Surrogate-model predictions

1. rutile titania (P42/mnm, no. 136), vanadium hopping between interstitial positions, doubly positive: estimated r²SCAN migration barrier 1.35 eV
2. zinc-blende aluminum arsenide (F-43m, no. 216), W hopping between interstitial positions, net charge 0: ML-r²SCAN migration barrier 1.7 eV
3. YF3 (Pnma), N migration by the interstitial mechanism, orthorhombic, charge -1: estimated r²SCAN migration barrier 0.79 eV
4. BAs (F-43m), Mn migration by the vacancy mechanism, zinc-blende, on B's site, paired with a vacancy of B, charge +2: ML-HSE06 migration barrier 3.87 eV
5. fcc iridium (Fm-3m, no. 225), He hopping between interstitial positions: estimated r²SCAN migration barrier 0.48 eV
6. C54 titanium disilicide (Fddd, no. 70), diffusion of the P(Ti)-V(Ti) complex: estimated r²SCAN migration barrier 3.51 eV
7. tetragonal stannous oxide (P4/nmm, no. 129), diffusion of the S(O)-V(O) complex, doubly positive: estimated r²SCAN migration barrier 1.84 eV
8. rhombohedral LAO (R-3c, no. 167), N hopping between interstitial positions, triply negative: estimated r²SCAN migration barrier 1.75 eV
9. orthorhombic disilicon dinitride oxide (Cmc21, no. 36), Cu hopping between interstitial positions, singly negative: ML-estimated r²SCAN migration barrier 0.42 eV
10. SiC (F-43m), Ni migration by the vacancy mechanism, 3C, on Si's site, paired with a vacancy of Si, charge 0: surrogate r²SCAN migration barrier 4.69 eV
11. rock-salt magnesia (Fm-3m, no. 225), Bi hopping between interstitial positions, singly negative: surrogate r²SCAN migration barrier 0.97 eV
12. rock-salt zirconium mononitride (Fm-3m, no. 225), diffusion of the Be(N)-V(N) complex: ML-estimated r²SCAN migration barrier 3.79 eV
13. bixbyite yttria (Ia-3, no. 206), P hopping between interstitial positions, singly positive: surrogate r²SCAN migration barrier 1.44 eV
14. cuprite copper(I) oxide (Pn-3m, no. 224), Fe hopping between interstitial positions, triply positive: estimated r²SCAN migration barrier 0.39 eV
15. Ge (Fd-3m), Se migration by the vacancy mechanism, diamond-cubic, on Ge's site, paired with a vacancy of Ge, charge 0: ML-predicted r²SCAN migration barrier 1.45 eV
16. bixbyite scandia (Ia-3, no. 206), W hopping between interstitial positions, doubly positive: ML-predicted r²SCAN migration barrier 2.34 eV
17. bcc tantalum metal (Im-3m, no. 229), diffusion of the Cd(Ta)-V(Ta) complex: ML-r²SCAN migration barrier 1.03 eV
18. ordered ferroelectric HZO (Pc, no. 7), Al hopping between interstitial positions, singly positive: surrogate r²SCAN migration barrier 2.02 eV
19. zinc-blende ZnTe (F-43m, no. 216), C hopping between interstitial positions, doubly negative: ML-predicted r²SCAN migration barrier 0.78 eV
20. polar orthorhombic hafnia (Pca21, no. 29), Ag hopping between interstitial positions, singly negative: surrogate r²SCAN migration barrier 1.21 eV
21. ZnSe (F-43m), I migration by the vacancy mechanism, zinc-blende, on Se's site, paired with a vacancy of Se, charge +1: ML-predicted HSE06 migration barrier 2.41 eV
22. tetragonal zirconium dioxide (P42/nmc, no. 137), Fe hopping between interstitial positions, doubly positive: estimated HSE06 migration barrier 1.89 eV
23. zircon-type hafnium orthosilicate (I41/amd, no. 141), diffusion of the Se(O)-V(O) complex, net charge 0: ML-r²SCAN migration barrier 4.1 eV
24. rutile stannic oxide (P42/mnm, no. 136), Fe hopping between interstitial positions, triply positive: estimated HSE06 migration barrier 0.55 eV